Estimated by a model fitted to DFT

Formula, Symmetry, Case, Functional, Complex binding energy for (Nb_Hf–O_Hf)^{×} from Nb_Hf^{•} + O_Hf′ (isolated defects minus complex) [eV]
HfO2, Pca21, Nb on Hf's site next to O on Hf's site, ML-predicted HSE06, 0.67